Machine-learning estimates, not calculations

When P63/mmc Ta2AlC(0001) on I4/mmm TiAl3(101) is calculated with ML-predicted r2SCAN+rVV10, the work per unit area to separate the interface into two free surfaces is 4.17 J m-2.
We ran ML-predicted r2SCAN+rVV10 on P6322 Ni3N(0001) on P63/mmc PtSb(10-11) and found that its work per unit area to separate the interface into two free surfaces is 2.96 J m-2.
When Fm-3m Co2FeAl(110) on Fd-3m Si(100) is calculated with ML-predicted r2SCAN+rVV10 (remark: this method failed a lab check: work of separation), the work per unit area to separate the interface into two free surfaces is 3.45 J m-2.
When Fm-3m AcH2(110) on F-43m AlSb(110) is calculated with ML-predicted r2SCAN+rVV10 (remark: this method failed a lab check: work of separation), the work per unit area to separate the interface into two free surfaces is 1.53 J m-2.
We ran ML-predicted r2SCAN+rVV10 on P63/mmc Ru(10-11) on P-3m1 Co2AlSi2(0001) and found that its work per unit area to separate the interface into two free surfaces is 4.52 J m-2.
We ran ML-predicted r2SCAN+rVV10 on I4/mcm V5Si3(100) on Fm-3m KBr(100) (remark: this method failed a lab check: work of separation) and found that its work per unit area to separate the interface into two free surfaces is 0.8 J m-2.
We ran ML-predicted r2SCAN+rVV10 on the interface between Pd(001) and Re-terminated rhenium diboride-structured ReB2(0001) (remark: this method has passed no lab check, and failed one on pairs that react) and found that its reversible work per unit area to separate the interface into two free surfaces is 4.56 J m-2.
When Fm-3m TiN(100) on P42/mnm MgTa2O6(100) is calculated with ML-predicted r2SCAN+rVV10 (remark: this method failed a lab check: work of separation), the work per unit area to separate the interface into two free surfaces is 0.96 J m-2.
We ran ML-predicted r2SCAN+rVV10 on Pm-3m Sr3BiN(110) on Pm-3m BaZrO3(110) and found that its work per unit area to separate the interface into two free surfaces is 0.68 J m-2.
We ran ML-predicted r2SCAN+rVV10 on Pnma SrRuO3(010) on P21/c NdS2(010) (remark: this method failed a lab check: work of separation) and found that its work per unit area to separate the interface into two free surfaces is 2.17 J m-2.
We ran ML-predicted r2SCAN+rVV10 on the interface between Nb(110) and wolframite-structured ZnWO4(010) (remark: this method failed a lab check: a work of adhesion's change between two substrates) and found that its reversible work per unit area to separate the interface into two free surfaces is 2.1 J m-2.
When Fd-3m LaRu2(110) on Pnma LaGaO3(001) is calculated with ML-predicted r2SCAN+rVV10 (remark: this method failed a lab check: work of separation), the work per unit area to separate the interface into two free surfaces is 2.22 J m-2.
We ran ML-predicted r2SCAN+rVV10 on P63/mmc Cr2AlC(10-10) on P63/mmc Ti(10-10) and found that its work per unit area to separate the interface into two free surfaces is 3.67 J m-2.
When I41/amd HfSiO4(100) on R3m GeTe(11-20) is calculated with ML-predicted r2SCAN+rVV10, the work per unit area to separate the interface into two free surfaces is 0.66 J m-2.
We ran ML-predicted r2SCAN+rVV10 on Pnma Ru4Si3(001) on Pnma NdRhO3(100) (remark: this method failed a lab check: work of separation) and found that its work per unit area to separate the interface into two free surfaces is 3.17 J m-2.
When Fm-3m HfB12(100) on I4/mcm Ba3SiO5(001) is calculated with ML-predicted r2SCAN+rVV10 (remark: this method failed a lab check: work of separation), the work per unit area to separate the interface into two free surfaces is 1.8 J m-2.